Surrogate-model predictions

Q: What does ML-predicted r2SCAN+rVV10 give for P6<sub>3</sub>/mmc Ti(0001) covered by P6/mmm CoSn(10-10)?
A: The ideal work of separation (W<sub>sep</sub>) is 4.19 J/m2.

Task: estimate the ML-predicted r2SCAN+rVV10 result for Fm-3m LaMg<sub>3</sub>(110) covered by I4/mcm Nb<sub>5</sub>Ge<sub>3</sub>(110).
Answer: ideal work of separation (W<sub>sep</sub>) 2.62 J/m2

Task: estimate the ML-predicted r2SCAN+rVV10 result for P-6m2 NbN(10-12) covered by Pm-3m ThRh<sub>3</sub>(100).
Answer: ideal work of separation (W<sub>sep</sub>) 5.35 J/m2

Task: estimate the ML-predicted r2SCAN+rVV10 result for Pm-3m SrTiO<sub>3</sub>(100) covered by R-3m La<sub>2</sub>GeI<sub>2</sub>(0001).
Answer: ideal work of separation (W<sub>sep</sub>) 0.36 J/m2

Task: estimate the ML-predicted r2SCAN+rVV10 result for Cccm SrGa<sub>2</sub>Te<sub>4</sub>(010) covered by P6<sub>3</sub>/mmc Al<sub>5</sub>C<sub>3</sub>N(0001).
Answer: ideal work of separation (W<sub>sep</sub>) 0.41 J/m2

Task: estimate the ML-predicted r2SCAN+rVV10 result for Pbcn Mo2C(010) on Pnma GdAlO3(110) (remark: this method failed a lab check: work of separation).
Answer: ideal work of separation (W<sub>sep</sub>) 2.32 J/m2

Q: What does ML-predicted r2SCAN+rVV10 give for a film of Cd(0001) on MoB<sub>2</sub>(10−14) (rhombohedral MoB<sub>2</sub> type) (remark: this method has passed no lab check, and failed one on pairs that react)?
A: The separation work is 1.75 J/m2.

Q: What does ML-predicted r2SCAN+rVV10 give for Fm-3m Co(100) on P-3m1 CaO2H2(0001) (remark: this method failed a lab check: work of separation)?
A: The ideal work of separation (W<sub>sep</sub>) is 0.26 J/m2.

Q: What does ML-predicted r2SCAN+rVV10 give for Cmc2<sub>1</sub> Ca<sub>3</sub>Ti<sub>2</sub>O<sub>7</sub>(100) covered by Fm-3m YP(100) (remark: this method failed a lab check: work of separation)?
A: The ideal work of separation (W<sub>sep</sub>) is 1.8 J/m2.

Task: estimate the ML-predicted r2SCAN+rVV10 result for Pm-3m TbZn(111) on Im-3m Nb(110).
Answer: ideal work of separation (W<sub>sep</sub>) 3 J/m2

Q: What does ML-predicted r2SCAN+rVV10 give for Fm-3m ScN(100) covered by P4/mmm MnGa(001) (remark: this method failed a lab check: work of separation)?
A: The ideal work of separation (W<sub>sep</sub>) is 2.06 J/m2.

Q: What does ML-predicted r2SCAN+rVV10 give for Cmcm ZrGe2(010) on Pnma BaCO3(001) (remark: this method failed a lab check: work of separation)?
A: The ideal work of separation (W<sub>sep</sub>) is 0.32 J/m2.

Task: estimate the ML-predicted r2SCAN+rVV10 result for F-43m GaP(110) covered by Pm-3m PrHg(110) (remark: this method failed a lab check: work of separation).
Answer: ideal work of separation (W<sub>sep</sub>) 1.87 J/m2

Q: What does ML-predicted r2SCAN+rVV10 give for P63/mmc Re(10-11) on I4/mcm W5Si3(101)?
A: The ideal work of separation (W<sub>sep</sub>) is 5.03 J/m2.

Q: What does ML-predicted r2SCAN+rVV10 give for P-3m1 CaMg<sub>2</sub>Sb<sub>2</sub>(0001) covered by Pmmn Cu<sub>3</sub>Sn(100) (remark: this method failed a lab check: work of separation)?
A: The ideal work of separation (W<sub>sep</sub>) is 0.95 J/m2.

Q: What does ML-predicted r2SCAN+rVV10 give for Fd-3m C(111) covered by P-3m1 HfS<sub>2</sub>(0001)?
A: The ideal work of separation (W<sub>sep</sub>) is 2.11 J/m2.

Q: What does ML-predicted r2SCAN+rVV10 give for P4<sub>2</sub>/n Zr<sub>3</sub>Ge(100) covered by P4/mmm NbIr(100)?
A: The ideal work of separation (W<sub>sep</sub>) is 5.12 J/m2.

Q: What does ML-predicted r2SCAN+rVV10 give for I4/mmm WSi<sub>2</sub>(110) covered by Pm-3m MgAg(111)?
A: The ideal work of separation (W<sub>sep</sub>) is 2.5 J/m2.

Task: estimate the ML-predicted r2SCAN+rVV10 result for a TiAl3(101)/Ag2BaSnSe4(001) junction (remark: this method failed a lab check: work of separation).
Answer: ideal work of separation (W<sub>sep</sub>) 1.87 J/m2

Task: estimate the ML-predicted r2SCAN+rVV10 result for Fd-3m PrPt<sub>2</sub>(100) covered by Pm-3m TiRe(111).
Answer: ideal work of separation (W<sub>sep</sub>) 4.06 J/m2

Task: estimate the ML-predicted r2SCAN+rVV10 result for Fm-3m Ni(100) covered by Fd-3m LaRu<sub>2</sub>(100).
Answer: ideal work of separation (W<sub>sep</sub>) 3.77 J/m2

Q: What does ML-predicted r2SCAN+rVV10 give for a film of CuZn(110) on TeO<sub>2</sub>(101) (paratellurite type) (remark: this method failed a lab check: a work of adhesion's change between two substrates)?
A: The separation work is 0.72 J/m2.

Task: estimate the ML-predicted r2SCAN+rVV10 result for Pt3Sn(111) on Al2O3(01−12) (corundum structure) (remark: this method failed a lab check: a work of adhesion's change between two substrates).
Answer: separation work 1.14 J/m2

Q: What does ML-predicted r2SCAN+rVV10 give for Fm-3m Ni(111) covered by Fd-3m LaNi<sub>2</sub>(100)?
A: The ideal work of separation (W<sub>sep</sub>) is 3.48 J/m2.

Task: estimate the ML-predicted r2SCAN+rVV10 result for R-3 MgPdF<sub>6</sub>(01-12) covered by Pnma LaRhO<sub>3</sub>(110).
Answer: ideal work of separation (W<sub>sep</sub>) 2.58 J/m2

Task: estimate the ML-predicted r2SCAN+rVV10 result for C2/c SnNb<sub>2</sub>O<sub>6</sub>(100) covered by Pnma Co<sub>2</sub>Si(001) (remark: this method failed a lab check: work of separation).
Answer: ideal work of separation (W<sub>sep</sub>) 1 J/m2

Q: What does ML-predicted r2SCAN+rVV10 give for Fm-3m HgF2(110) on I4/mmm BaO2(001)?
A: The ideal work of separation (W<sub>sep</sub>) is 0.98 J/m2.

Task: estimate the ML-predicted r2SCAN+rVV10 result for Pm-3m TbHg(111) on P-3m1 La2O3(0001) (remark: this method failed a lab check: work of separation).
Answer: ideal work of separation (W<sub>sep</sub>) 1.34 J/m2

Q: What does ML-predicted r2SCAN+rVV10 give for R-3m RbNdO<sub>2</sub>(0001) covered by P2<sub>1</sub>/m PbTi<sub>3</sub>O<sub>7</sub>(001)?
A: The ideal work of separation (W<sub>sep</sub>) is 1 J/m2.

Q: What does ML-predicted r2SCAN+rVV10 give for Pnma LaScO<sub>3</sub>(001) covered by F-43m InSb(110)?
A: The ideal work of separation (W<sub>sep</sub>) is 0.78 J/m2.

Task: estimate the ML-predicted r2SCAN+rVV10 result for Cmc2<sub>1</sub> Si<sub>2</sub>N<sub>2</sub>O(100) covered by R-3c RhF<sub>3</sub>(01-12).
Answer: ideal work of separation (W<sub>sep</sub>) 3.35 J/m2

Task: estimate the ML-predicted r2SCAN+rVV10 result for P4<sub>2</sub>/ncm AuI(001) covered by P4/mbm Nb<sub>3</sub>B<sub>2</sub>(110) (remark: this method failed a lab check: work of separation).
Answer: ideal work of separation (W<sub>sep</sub>) 1.56 J/m2